ML-r²SCAN+rVV10 gives CaMg₂O₁₂PbTi₄ (space group C2/c) a direction-averaged phonon thermal conductivity of the isotopically pure crystal at 300 K from the Boltzmann transport equation with r2SCAN of 3.4 W m-1 K-1. ML-r²SCAN+rVV10 gives Sr3O2S (space group Immm) (at 300 K) a κ_lat without phonon-isotope scattering of 6.2 W m-1 K-1. ML-r²SCAN+rVV10 predicts that B₂CeCs₄S₁₃Y₂ (space group I4/mmm) (absolute temperature 300 K) has a κ_lat without phonon-isotope scattering of 0.94 W m-1 K-1. ML-r²SCAN gives P₂SnZn (space group P4̄m2) (temperature: 300) a direction-averaged phonon thermal conductivity of the isotopically pure crystal at 300 K from the Boltzmann transport equation with r2SCAN of 60 W m-1 K-1. ML-r²SCAN+U gives GaMnO₄Sc (space group Imma) (absolute temperature 300 K) a κ_lat without phonon-isotope scattering of 15.6 W m-1 K-1. ML-r²SCAN gives ordered FeIn₀.₅Al₀.₅Te₂ (space group I4̄) (absolute temperature 300 K) a κ_lat without phonon-isotope scattering of 4.8 W m-1 K-1. ML-r²SCAN+rVV10 predicts that Cs3SnPSe7 (space group P-1) (temperature: 300) has a direction-averaged phonon thermal conductivity of the isotopically pure crystal at 300 K from the Boltzmann transport equation with r2SCAN of 0.307 W m-1 K-1. ML-r²SCAN+rVV10 gives B₃Cs₃Ge₃S₁₇ (space group P4/ncc) (absolute temperature 300 K) a κ_lat without phonon-isotope scattering of 0.81 W m-1 K-1. ML-r²SCAN+rVV10 gives ordered KBa₂Al₀.₆In₀.₄Se₄ (space group Pnma) (temperature: 300) a direction-averaged phonon thermal conductivity of the isotopically pure crystal at 300 K from the Boltzmann transport equation with r2SCAN of 0.48 W m-1 K-1. ML-r²SCAN predicts that Li₂PdS₃₆W₁₈ (space group F222) has a direction-averaged phonon thermal conductivity of the isotopically pure crystal at 300 K from the Boltzmann transport equation with r2SCAN of 12.0 W m-1 K-1. ML-r²SCAN predicts that In₂O₇Pb₂ (space group Fd3̄m) (absolute temperature 300 K) has a κ_lat without phonon-isotope scattering of 3.01 W m-1 K-1. ML-r²SCAN predicts that FeGeOS (space group Pca2₁) (absolute temperature 300 K) has a κ_lat without phonon-isotope scattering of 1.96 W m-1 K-1. ML-r²SCAN gives Sr5Hf2W2O15 (space group P-3m1) (temperature: 300) a direction-averaged phonon thermal conductivity of the isotopically pure crystal at 300 K from the Boltzmann transport equation with r2SCAN of 2.40 W m-1 K-1. ML-r²SCAN+rVV10 gives TaTcS4 (space group Pm) a direction-averaged phonon thermal conductivity of the isotopically pure crystal at 300 K from the Boltzmann transport equation with r2SCAN of 47 W m-1 K-1. ML-r²SCAN gives LiNpSe₂ (space group R3̄m) (absolute temperature 300 K) a κ_lat without phonon-isotope scattering of 2.53 W m-1 K-1. ML-r²SCAN+U+rVV10 gives Br₄CoCs (space group I4₁22) (absolute temperature 300 K) a κ_lat without phonon-isotope scattering of 0.35 W m-1 K-1. ML-r²SCAN predicts that LiPr2CrSi2OsO11 (space group P21/c) (at 300 K) has a κ_lat without phonon-isotope scattering of 3.8 W m-1 K-1. ML-r²SCAN+rVV10 predicts that Al₂BaTe₄ (space group P4/nbm) (absolute temperature 300 K) has a κ_lat without phonon-isotope scattering of 2.26 W m-1 K-1. ML-r²SCAN gives AgLaO₈W₂ (space group I4̄m2) (absolute temperature 300 K) a κ_lat without phonon-isotope scattering of 1.40 W m-1 K-1. ML-r²SCAN gives Mg₂NaS₄Y (space group P3̄m1) a direction-averaged phonon thermal conductivity of the isotopically pure crystal at 300 K from the Boltzmann transport equation with r2SCAN of 6.9 W m-1 K-1. ML-r²SCAN+rVV10 predicts that Cd₂OSe (space group P2/c) (absolute temperature 300 K) has a κ_lat without phonon-isotope scattering of 1.43 W m-1 K-1. ML-r²SCAN+rVV10 gives CsIn₇S₉ (space group Pmmn) (absolute temperature 300 K) a κ_lat without phonon-isotope scattering of 0.98 W m-1 K-1. ML-r²SCAN+rVV10 gives C₁₄H₂₄O₂ (space group P2₁) (absolute temperature 300 K) a κ_lat without phonon-isotope scattering of 1.65 W m-1 K-1. ML-r²SCAN+U predicts that AlBO₃ (space group Pna2₁) (absolute temperature 300 K) has a κ_lat without phonon-isotope scattering of 13.6 W m-1 K-1.